Learned estimates of DFT results for real and hypothetical materials (not calculations).

| crystal | method | unrelaxed work of separation W_sep [J/m2] |
|---|---|---|
| monolayer arsenene on 1T-TaSe2 | ML-r2SCAN+rVV10 | 0.3 |
| 1L MoSSe (Se side down)/PtTe | ML-r2SCAN+rVV10 | 0.3 |
| 1L SnS₂/TaN(110) | ML-r2SCAN+rVV10 | 6.6 |
| 1L MoSi₂N₄/Ni(111) | ML-r2SCAN+rVV10 | 0.5 |
| monolayer ZrS2 on Mg(10-10) | ML-r2SCAN+rVV10 | 1.1 |
| monolayer SnO on TaC(100) | ML-r2SCAN+rVV10 | 0.7 |
| 1L α-In₂Se₃ (tetrahedral In down)/CoSi₂(110) | ML-r2SCAN+rVV10 | 0.8 |
| 1L SnS/RhTe₂ | ML-r2SCAN+rVV10 | 0.4 |
| 1L SnSe₂/Al(111) | ML-r2SCAN+rVV10 | 4.9 |
| 1L MoTe₂/ZrTe₂ | ML-r2SCAN+rVV10 | 0.3 |
| 1L α-In₂Se₃ (tetrahedral In down)/Ir(110) | ML-r2SCAN+rVV10 | 2.7 |
| monolayer PdS2 on Ag(111) | ML-r2SCAN+rVV10 | 0.8 |
| 1L antimonene/Au(100) | ML-r2SCAN+rVV10 | 1.1 |
| monolayer ZrS3 on Zn(10-10) | ML-r2SCAN+rVV10 | 0.4 |
| 1L PtSe₂/TiN(110) | ML-r2SCAN+rVV10 | 1.7 |
| monolayer BiOCl on Y(10-10) | ML-r2SCAN+rVV10 | 5.3 |
| monolayer PdSe2 on MoSi2(110) | ML-r2SCAN+rVV10 | 2.1 |
| 1L WSSe (S side down)/In(101) | ML-r2SCAN+rVV10 | 0.4 |
| 1L PdSe₂/Zr(0001) | ML-r2SCAN+rVV10 | 5.6 |
| 1L MoS₂/Co(0001) | ML-r2SCAN+rVV10 | 1.3 |
| 1L Sb₂Te₃/Ta₂Se | ML-r2SCAN+rVV10 | 0.3 |
| 1L Bi₂Te₃/PtTe₂ | ML-r2SCAN+rVV10 | 0.3 |
| 1L phosphorene/RuAl(110) | ML-r2SCAN+rVV10 | 3.8 |
| 1L arsenene/Sc(0001) | ML-r2SCAN+rVV10 | 4.7 |
| monolayer HfSe2 on Hf(10-10) | ML-r2SCAN+rVV10 | 2.0 |
| 1L WSi₂N₄/TaS₂ | ML-r2SCAN+rVV10 | 0.3 |
| 1L SnSe₂/NbN(100) | ML-r2SCAN+rVV10 | 2.3 |
| 1L GaSe/Y(101̄0) | ML-r2SCAN+rVV10 | 5.5 |
| 1L WSe₂/NiSi₂(111) | ML-r2SCAN+rVV10 | 0.4 |
| 1L ZrSe₂/TiC(100) | ML-r2SCAN+rVV10 | 0.5 |
| 1L SnSe₂/TiTe₂ | ML-r2SCAN+rVV10 | 0.3 |
| 1L BiOCl/Ti(112̄0) | ML-r2SCAN+rVV10 | 4.3 |